Surrogate-model predictions for possibly hypothetical materials:

KLaS2 (R-3m), K on La's site / ML-DD-RSH-CAM (remark: further charges may be stable) / transition level above valence band (0/-1) 1.16 eV
BiScF6 (R-3), antisite Sc on the F sublattice (ScF) / ML-HSE06 (remark: further charges may be stable) / transition level above valence band (0/-1) 5.25 eV
Sn(SeO3)2 (P2_1/c), N substitutional on O (NO) / ML-r²SCAN with HSE06 band edges (remark: further charges may be stable) / transition level above valence band (0/-1) 2.30 eV
YScSe3 (C2/m), Mg substitutional on Sc (MgSc) / ML-HSE06 (remark: further charges may be stable) / transition level above valence band (0/-1) 0.00 eV
TlGaTe2 (I4/mcm), N substitutional on Te (NTe) / ML-r²SCAN with HSE06 band edges (remark: further charges may be stable) / transition level above valence band (0/-1) 0.02 eV
K4Mn4Cu2H2SeS7 (P-1), F substitutional on S (FS) / ML-r²SCAN+rVV10 with HSE06 band edges (remark: further charges may be stable) / transition level above valence band (0/-1) 1.83 eV
CaAgAsO4 (P-1), Ca monovacancy (VCa) / ML-r²SCAN with HSE06 band edges (remark: further charges may be stable) / transition level above valence band (0/-1) 0.92 eV
4M-YSeF, Mg substitutional on Y (MgY) / ML-r²SCAN with HSE06 band edges (remark: further charges may be stable) / transition level above valence band (0/-1) 0.41 eV
ordoñezite (ZnSb2O6), Sn substitutional on Sb (SnSb) / ML-HSE06 (remark: further charges may be stable) / transition level above valence band (0/-1) 0.52 eV
pectolite (NaCa2Si3O8(OH)), N substitutional on O (NO) / ML-HSE06 (remark: further charges may be stable) / transition level above valence band (0/-1) 2.74 eV
CaGdCuSeS2 (Cmcm), Gd on Ca's site / ML-HSE06 (remark: further charges may be stable) / transition level above valence band (0/-1) 2.23 eV
LaScO3 (Pnma), O monovacancy (VO) / ML-r²SCAN with HSE06 band edges (remark: further charges may be stable) / transition level above valence band (0/-1) 5.35 eV